Surrogate-model predictions

crystal & method & remark & result \\
\hline
NbIr$_{3}$(110)/Li(110) junction & ML-estimated r2SCAN+rVV10 & - & work of separation per unit area 3.3 J/m² \\
AgMg(110)/W-terminated WC(0001) interface & ML-estimated r2SCAN+rVV10 & this method has passed no lab check, and failed one on pairs that react & interface separation energy 3.1 J/m² \\